Machine-learning estimates, not calculations

Ni(111)/VB(111) by estimated r2SCAN+rVV10 (remark: this method has passed no lab check, and failed one on pairs that react) -> work of separation W_sep 5 J/m^2